Neither calculated nor measured, every value below is a machine-learned model's estimate of what the named method would find. Some random noise has been added.

Applied to the rhenium–vacancy pair (V_Ge–Re_Ge) in α-Ge, surrogate HSE06 gives the E_bind for neutral defects (energy released on pairing) as 1.94 eV.
For a system consisting of the complex formed when ruthenium at an interstitial site joins a vacant site bordered by three Si in substitutional positions in Ge, the surrogate HSE06 interstitial binding energy (relative to the existing neutral cluster and a distant neutral interstitial, positive if bound) is about 4.8 eV.
In surrogate HSE06, the binding energy (positive if they attract) (between neutral defects) associated with a Ru–S defect pair (Ru_Si–S_Si) in diamond cubic Si is 2.0 eV.
For a pair made of sulfur on a lattice site and the tungsten interstitial (S_Si–Wᵢ) in diamond cubic Si, the surrogate HSE06 binding energy (positive if they attract) (between neutral defects) is about 0.7 eV.
Surrogate HSE06 puts the binding energy of the added interstitial for the complex formed when copper at an interstitial site joins the vacancy-centred AsV cluster in Si (remark: all defects neutral) at about 3.7 eV.
If surrogate HSE06 is used for the (Zn_Ge + Niᵢ) complex in zinc blende SiGe (ordered mixed crystal), the resulting binding energy of the complex (neutral defects, > 0 is attractive) is about 1.71 eV.
The value we adopt for the surrogate HSE06 binding energy of the added interstitial of an interstitial zinc atom added to a single As2V defect in diamond-cubic Ge (Fd-3m) (remark: all defects neutral) is 4.4 eV.
Surrogate HSE06 puts the interstitial trapping energy for a dopant-vacancy complex of composition Sb2V in diamond cubic elemental silicon (No. 227) after capturing an interstitial zinc atom (remark: all defects neutral) at 4.50 eV.
The surrogate HSE06 data give the association energy (neutral defects, isolated defects minus complex) for B at the Ge position complexed with H in an interstitial position in zinc-blende SiGe (ordered alloy phase) as about 1.97 eV.
